formula, space group, system, method, remark, result
Al, P63/mmc, dilute Sr solute, ML-r2SCAN meta-GGA, -, heat of solution from its element 1.4 eV
tetragonal LaSF(001) covered by tetragonal YB₄(001), -, -, ML-r²SCAN+rVV10 with HSE06 band edges, this method failed a lab check, electron barrier -0.2 eV
KNaRuF₆(01-15) slab, "R3, no. 146", from the bulk band edges, ML-r2SCAN meta-GGA, -, ionization potential 6.1 eV
Sn₈RhAs₃Br₄, "R-3m, no. 166", -, ML-HSE06 hybrid DFT, -, estimated band gap 0.0 eV
amorphous Ga₃₇Ge₁₂Se₅₁, -, -, ML-r²SCAN+D3, a learned potential made the glass, estimated gap without tail states 1.9 eV
SrGeV₂O₈, "P2₁2₁2, no. 18", -, ML-r2SCAN meta-GGA, -, estimated band gap 3.4 eV
K₂TiMo₃O₁₂, "P-1, no. 2", -, ML-DD-r²SCANH with spin-orbit coupling, -, estimated band gap 5.7 eV
Ba₂Ge₅N₈, "Pmn2₁, no. 31", Geᵢ, ML-r²SCAN with HSE06 band edges, further charges may be stable, transition level above valence band (+1/0) 2.6 eV
TlTi4Be8, R-3m, -, ML-r2SCAN meta-GGA, -, shear modulus 77 GPa
La₂SnS₄, "C2/m, no. 12", -, ML-r²SCAN+rVV10, -, electron effective mass 0.7 m_e
amorphous Si89Zr11 oxynitride with 32% N, -, -, ML-r²SCAN with HSE06's shift, a learned potential made the glass; this method failed a lab check, estimated Tauc gap 4.2 eV
amorphous 46.7HfO₂-19.8Al₂O₃-33.5WO₃ (mol%), -, -, ML-r²SCAN+rVV10, a learned potential made the glass, density 6.5 g/cm³